Bi2MoO6 in I-42m by ML-r2SCAN shifted to the HSE06 gap -> absorption threshold for vertical transitions at α = 1 μm⁻¹ 3.97 eV